Surrogate-model predictions for real and hypothetical materials (not calculations)

When a-Si0.46Al0.33B0.21O0.692N0.692 is calculated with ML-r2SCAN+rVV10 (remark: a learned potential made the glass), the mass density (ρ) is 2.7 g/cm3. When a-Sb23Al10Se67 is calculated with ML-r2SCAN+rVV10 (remark: a learned potential made the glass), the mass density (ρ) is 4.8 g/cm3. We ran ML-r2SCAN+rVV10 on amorphous 70La2O3–15P2O5–10Ta2O5–5Y2O3 (mol%) (remark: a learned potential made the glass) and found that its mass density (ρ) is 6.0 g/cm3. When a-Sb20Se80 is calculated with ML-r2SCAN+rVV10 (remark: a learned potential made the glass), the mass density (ρ) is 4.8 g/cm3. When amorphous Sb70Mg30 oxynitride with 5% N is calculated with ML-r2SCAN+rVV10 (remark: a learned potential made the glass), the mass density (ρ) is 5.4 g/cm3. We ran ML-r2SCAN+rVV10 on a-Si0.95Mg0.05O0.37N1.053 (remark: a learned potential made the glass) and found that its mass density (ρ) is 2.9 g/cm3. When amorphous Co60B14C17Ti9 is calculated with ML-DFT-r2SCAN (remark: a learned potential made the glass), the mass density (ρ) is 7.6 g/cm3. We ran ML-r2SCAN+rVV10 on a-Ag37Se50B13 (remark: a learned potential made the glass) and found that its mass density (ρ) is 6.3 g/cm3. We ran ML-r2SCAN+rVV10 on amorphous 79.1ZrO2–7.1Bi2O3–11SiO2–2.7Ga2O3 (mol%) (remark: a learned potential made the glass) and found that its mass density (ρ) is 5.7 g/cm3. We ran ML-r2SCAN+rVV10 on amorphous La62Zr38 oxide (remark: a learned potential made the glass) and found that its mass density (ρ) is 6.0 g/cm3. When amorphous As30Ge8Si62 is calculated with ML-r2SCAN+rVV10 (remark: a learned potential made the glass), the mass density (ρ) is 3.9 g/cm3. We ran ML-r2SCAN+rVV10 on a-SnO0.255N1.163 (remark: a learned potential made the glass) and found that its mass density (ρ) is 6.5 g/cm3. When a-Si27Ge8Te65 is calculated with ML-r2SCAN+rVV10 (remark: a learned potential made the glass), the mass density (ρ) is 4.5 g/cm3. We ran ML-DFT-r2SCAN on amorphous Al79Ga10Ir11 alloy (remark: a learned potential made the glass) and found that its mass density (ρ) is 4.9 g/cm3. We ran ML-r2SCAN+rVV10 on amorphous Ti58Co25Ta17 oxide (remark: a learned potential made the glass) and found that its mass density (ρ) is 5.2 g/cm3. When amorphous Al66Ta22Ti12 oxide is calculated with ML-r2SCAN+rVV10 (remark: a learned potential made the glass), the mass density (ρ) is 4.8 g/cm3. We ran ML-r2SCAN+rVV10 on a-Y0.77Zr0.23O0.911N0.469 (remark: a learned potential made the glass) and found that its mass density (ρ) is 5.1 g/cm3. When a-Al30Ga48Te22 is calculated with ML-r2SCAN+rVV10 (remark: a learned potential made the glass), the mass density (ρ) is 4.9 g/cm3. When amorphous 85.1TiO2–12.3ZrO2–2.6Al2O3 (mol%) is calculated with ML-r2SCAN+rVV10 (remark: a learned potential made the glass), the mass density (ρ) is 4.1 g/cm3. We ran ML-DFT-r2SCAN on amorphous Ca52Sr48 alloy (remark: a learned potential made the glass) and found that its mass density (ρ) is 2.6 g/cm3. We ran ML-r2SCAN+rVV10 on amorphous 43.2In2O3–26.3Ga2O3–30.5SnO2 (mol%) (remark: a learned potential made the glass) and found that its mass density (ρ) is 6.4 g/cm3. When amorphous 47.1Ga2O3–23.5GeO2–19.1SnO2–10.3ZnO (mol%) is calculated with ML-r2SCAN+rVV10 (remark: a learned potential made the glass), the mass density (ρ) is 5.4 g/cm3. When a-As5Te32S63 is calculated with ML-r2SCAN+rVV10 (remark: a learned potential made the glass), the mass density (ρ) is 3.6 g/cm3. When amorphous 34.4Al2O3–25.6Sc2O3–40SiO2 (mol%) is calculated with ML-r2SCAN+rVV10 (remark: a learned potential made the glass), the mass density (ρ) is 3.1 g/cm3. We ran ML-r2SCAN+rVV10 on amorphous Ni88Bi12 oxynitride with 45% N (remark: a learned potential made the glass) and found that its mass density (ρ) is 6.5 g/cm3. When amorphous 73La2O3–17Y2O3–10Al2O3 (mol%) is calculated with ML-r2SCAN+rVV10 (remark: a learned potential made the glass), the mass density (ρ) is 5.8 g/cm3. When amorphous Zn79Ag21 oxide is calculated with ML-r2SCAN+rVV10 (remark: a learned potential made the glass), the mass density (ρ) is 6.0 g/cm3. We ran ML-r2SCAN+rVV10 on amorphous As22Sb21Ge15Se42 (remark: a learned potential made the glass) and found that its mass density (ρ) is 4.9 g/cm3. When amorphous Si87Ni13 oxynitride with 85% N is calculated with ML-r2SCAN+rVV10 (remark: a learned potential made the glass), the mass density (ρ) is 3.2 g/cm3. When amorphous 94.2ZrO2–5.8Y2O3 (mol%) is calculated with ML-r2SCAN+rVV10 (remark: a learned potential made the glass), the mass density (ρ) is 5.5 g/cm3. When amorphous 24.2La2O3–47HfO2–10.1Li2O–18.8ZrO2 (mol%) is calculated with ML-r2SCAN+rVV10 (remark: a learned potential made the glass), the mass density (ρ) is 7.0 g/cm3. When amorphous 85.7SiO2–14.3Ga2O3 (mol%) is calculated with ML-r2SCAN+rVV10 (remark: a learned potential made the glass), the mass density (ρ) is 2.7 g/cm3.